tetragonal ordered Al0.5In0.5V14W (space group P4/mmm, tetragonal)
functional: ML-DFT-r2SCAN
Debye temperature: 357 K

tetragonal Hf2Co2In (space group P4/mbm, tetragonal)
functional: ML-DFT-r2SCAN
Debye temperature: 319 K